ML-HSE06 with spin–orbit coupling predicts that the Al0.9375Ga0.0625Sb/In0.1875Ga0.8125As0.0625Sb0.9375 heterojunction on a (001) InAs substrate (remark: this method failed a lab check) has a hole barrier from the first layer into the second of -0.4 eV. ML-HSE06 with spin–orbit coupling predicts that the Ge0.875Sn0.125/Si0.5Ge0.5 heterojunction on a (110) Ge substrate (remark: this method failed a lab check) has a hole barrier from the first layer into the second of 0.6 eV. ML-HSE06 with spin–orbit coupling gives Zn0.875Mg0.125Se/GaAs0.8125P0.1875 on InP(001) (remark: this method failed a lab check) a hole barrier from the first layer into the second of -1.0 eV. ML-HSE06 with spin–orbit coupling predicts that Al0.0625Ga0.9375As0.4375Sb0.5625/In0.875Ga0.125P on In0.0625Al0.75Ga0.1875As(110) (remark: this method failed a lab check) has a hole barrier from the first layer into the second of 1.0 eV. ML-HSE06 with spin–orbit coupling gives the Al0.5Ga0.5Sb/In0.1875Al0.8125As0.125Sb0.875 heterojunction on a (001) InAs substrate (remark: this method failed a lab check) a hole barrier from the first layer into the second of 0.2 eV. ML-HSE06 with spin–orbit coupling gives the Mg0.3125Zn0.6875O/In0.1875Al0.8125N heterojunction on a (10−10) GaN substrate (remark: this method failed a lab check) a hole barrier from the first layer into the second of 0.1 eV. ML-HSE06 with spin–orbit coupling predicts that GaAs/GaP on InP(001) (remark: this method failed a lab check) has a hole barrier from the first layer into the second of 0.2 eV. ML-HSE06 with spin–orbit coupling gives the In0.3125Al0.3125Ga0.375As0.25P0.75/Al0.0625Ga0.9375As heterojunction on a (001) InAs substrate (remark: this method failed a lab check) a hole barrier from the first layer into the second of -0.3 eV.